* Tl<sub>3</sub>AsSSe<sub>2</sub> (space group Cm), (111) facet: ML-r2SCAN+rVV10 VBM depth below vacuum 4.64 eV
* Rb<sub>2</sub>NaI<sub>3</sub> (space group Pnma): ML-r2SCAN and r2SCAN+rVV10 total (electronic + ionic) dielectric constant 5.34
* Ba<sub>2</sub>SiP<sub>2</sub> (space group P2<sub>1</sub>/c), at 300 K: ML-r2SCAN+rVV10 lattice thermal conductivity κ<sub>pure</sub> of isotopically pure material 2.36 W m⁻¹ K⁻¹
* Fe<sub>2</sub>HfO<sub>5</sub> (space group P4<sub>2</sub>/mbc), (112) facet: ML-DFT-r2SCAN surface energy 1.06 J/m^2